Estimated by a model fitted to DFT

compound; symmetry; system; theory; migration barrier [eV]
zincblende GaSb; F4̄3m; C diffusing interstitially, +2 charge state; ML-estimated r²SCAN; 0.77
BeO; P63mc; Zr migration by the vacancy mechanism, wurtzite, on Be's site, paired with a vacancy of Be, charge 0; surrogate HSE06; 2.44
zircon-type HfSiO₄; I4₁/amd; Mn diffusing interstitially, +2 charge state; estimated r²SCAN; 0.41
α-quartz SiO₂; P3₂21; C diffusing interstitially, -2 charge state; ML-HSE06; 2
diamond-cubic Si; Fd3̄m; diffusion of Si-site H via Si vacancies, -2 charge state; ML-estimated r²SCAN; 1.73
θ-Al₂O₃; C2/m; Se diffusing interstitially, neutral; ML-predicted r²SCAN; 0.2
wurtzite AlN; P6₃mc; Si diffusing interstitially, +2 charge state; surrogate r²SCAN; 1.35
fluorite-type NiSi₂; Fm3̄m; diffusion of Si-site Ge via Si vacancies; ML-predicted r²SCAN; 1.58
C54 TiSi₂; Fddd; diffusion of Ti-site Ba via Ti vacancies; surrogate r²SCAN; 3.76
bixbyite Sc₂O₃; Ia3̄; Co diffusing interstitially, +3 charge state; surrogate HSE06; 2.1
TiO2; I41/amd; P migration by the interstitial mechanism, anatase, charge -1; ML-predicted r²SCAN; 1.45
TiN; Fm-3m; P migration by the vacancy mechanism, rock-salt, on N's site, paired with a vacancy of N; estimated r²SCAN; 3.95
bcc Ta; Im3̄m; diffusion of Ta-site P via Ta vacancies; ML-estimated r²SCAN; 1.06
MoS2; P63/mmc; Sb migration by the interstitial mechanism, bulk 2H, charge +1; surrogate r²SCAN; 0.97
zincblende ZnS; F4̄3m; Hf diffusing interstitially, +4 charge state; ML-r²SCAN; 1.79
ordered zincblende SiGe; F4̄3m; Co diffusing interstitially, neutral; ML-estimated r²SCAN; 0.42